Surrogate-model predictions

monoclinic HfO2 in P21/c, As occupying one Hf site and one Sc atom in place of a host Hf atom on neighbouring sites
functional: estimated HSE06
remark: shallow levels aren't counted
depth of the +1/0 level below the CBM: 5.19 eV